Neural-network predictions for materials that may not exist (not simulated directly)

According to ML-r2SCAN, amorphous Fe78Ta22 (remark: a learned potential made the glass) has a mean coordination of 12.7.
According to ML-r²SCAN+rVV10, La–Se–S glass (15 at.% La, 38 at.% Se and 47 at.% S) (remark: a learned potential made the glass) has a mean coordination of 3.1.
At the ML-r2SCAN level, Fe–Ta–B glass (73 at.% Fe, 13 at.% Ta and 14 at.% B) (remark: a learned potential made the glass) shows a mean coordination of 12.3.
At the ML-r2SCAN level, Mg–Si glass (72 at.% Mg and 28 at.% Si) (remark: a learned potential made the glass) shows a mean coordination of 11.5.